Estimates, from a fitted model

Columns: ML-estimated mean atomic volume [Å^3]; ML-estimated highest phonon frequency [wavenumbers]; ML-estimated incompressibility [GPa]
KO6V2: 14.73, 1033, 40.4
CsBa2MnP2F17: 15.54, 842, 29.3
LiO3S2: 15.31, 1009, 17.5
InKNNi: 20.2, 671, 50
Ca2TbRuO6: 12.72, 740, 145
Na5O11RbSr8 (P-1, #2): 17.00, 501, 66
As5Nd4Zn2: 24.1, 231, 71
Au3Hg5: 20.5, 136, 72
Cs2Co0.94Fe0.06Cl4 (Cmcm, #63): 32.5, 306, 15.6
FeTiOF4: 12.66, 770, 74
AsEu3S3: 25.9, 292, 45.0
B4Sb3: 16.14, 825, 102
BBa2LiO6Ti: 13.09, 1156, 81
HfPt2: 16.83, 160, 209
Pd2Ru: 14.29, 226, 227
Al2Ba5BrIn2IrO13: 15.69, 805, 105